formula  symmetry  system  functional  result
LiNa2UBr6  R3  -  ML-r2SCAN+U shifted to the HSE06 gap  n(0) 1.79
Y2Au3Si2  C2/m  -  ML-DFT (r2SCAN)  figure of merit ρλ along the optimal transport axis 17.3 ×10⁻¹⁶ Ω m²
K$_2$NaAlAs$_2$  Ibam  -  ML-hybrid DFT (HSE06)  RI 2.38
ZnGe$_2$  P4$_3$2$_1$2  -  ML-DFT (r2SCAN)  electron-polaron binding energy E$_b$ 0 meV
Ba2Bi6O8Se3  P-4m2  at 300 K  ML-DFT (r2SCAN)  heat-capacity-weighted mean anharmonic linewidth relative to frequency (%) 6.25
ZrZnBi$_2$  Cmc2$_1$  -  ML-r2SCAN+rVV10  mean atomic volume 24.5 Å³ per atom
CaTa$_3$SnS$_8$  R$\bar{3}$  -  ML-DFT (r2SCAN)  ρλ along the worst axis 275 ×10⁻¹⁶ Ω m²
Mg$_2$HfO$_4$  C2/m  -  ML-DFT (r2SCAN)  c$_V$(298 K) 0.445 J g⁻¹ K⁻¹